Calculated results with some random noise added

Formula; Case; Functional; Remark; Result
wurtzite aluminum nitride; Hf-O pair (Hf_Al–O_N); approximate HSE06; -; transition level above valence band (-1/-2) 4.82 eV
ferroelectric orthorhombic hafnia; Al-Ta pair (Al_Hf–Ta_Hf); approximate HSE06; "some electrons of Al_Hf–Ta_Hf(-4) may be the host's own; Al_Hf–Ta_Hf(-4) may not be converged; some electrons of Al_Hf–Ta_Hf(-5) may be the host's own; Al_Hf–Ta_Hf(-5) may not be converged"; transition level above valence band (-4/-5) 5.41 eV
theta-aluminum oxide; Mg-Mg pair (Mg_Al–Mg_Al); approximate HSE06; -; transition level above valence band (0/-1) 0.94 eV
4H-silicon carbide; Ge-O pair (Ge_Si–O_i); approximate HSE06; -; transition level above valence band (+1/0) 0.64 eV